Cd₀.₂₅Mg₀.₇₅Se₀.₆₈₇₅Te₀.₃₁₂₅/InₓGa₁₋ₓP (x = 0.9375), coherently strained to (001)-oriented InP was studied in ML-HSE06 + spin-orbit coupling (remark: this method failed a lab check), where its electron barrier from the first layer into the second equals -0.57 eV. In₀.₅₆₂₅Al₀.₄₃₇₅As₀.₅Sb₀.₅/InₓAl₁₋ₓAs (x = 0.5), coherently strained to (001)-oriented InP was studied in ML-HSE06 + spin-orbit coupling (remark: this method failed a lab check), where its electron barrier from the first layer into the second equals -0.20 eV. Si₀.₆₂₅Ge₀.₃₁₂₅Sn₀.₀₆₂₅/Si₁₋ₓGeₓ (x = 0.5625), coherently strained to (001)-oriented Ge was studied in ML-HSE06 + spin-orbit coupling (remark: this method failed a lab check), where its electron barrier from the first layer into the second equals 0.09 eV. Within ML-HSE06 + spin-orbit coupling, GaN/MgₓZn₁₋ₓO (x = 0.0625), coherently strained to (0001)-oriented GaN (remark: this method failed a lab check) is found to have an electron barrier from the first layer into the second of -0.29 eV. AlAs₁₋ₓSbₓ (x = 0.0625)/AlₓGa₁₋ₓAs (x = 0.5625), coherently strained to (001)-oriented In₀.₄₃₇₅Al₀.₅₆₂₅As was studied in ML-HSE06 + spin-orbit coupling (remark: this method failed a lab check), where its electron barrier from the first layer into the second equals 0.14 eV. Within ML-HSE06 + spin-orbit coupling, In0.6875Al0.25Ga0.0625Sb/In0.125Al0.875As0.125Sb0.875 on GaSb(001) (remark: this method failed a lab check) is found to have an electron barrier from the first layer into the second of 0.34 eV. InP₁₋ₓSbₓ (x = 0.375)/In₀.₂₅Al₀.₁₈₇₅Ga₀.₅₆₂₅As₀.₅Sb₀.₅, coherently strained to (001)-oriented GaSb was studied in ML-HSE06 + spin-orbit coupling (remark: this method failed a lab check), where its electron barrier from the first layer into the second equals 0.17 eV. Within ML-HSE06 + spin-orbit coupling, GaAs/Al₀.₁₈₇₅Ga₀.₈₁₂₅As₀.₅P₀.₃₇₅Sb₀.₁₂₅, coherently strained to (110)-oriented Si (remark: this method failed a lab check) is found to have an electron barrier from the first layer into the second of -0.01 eV.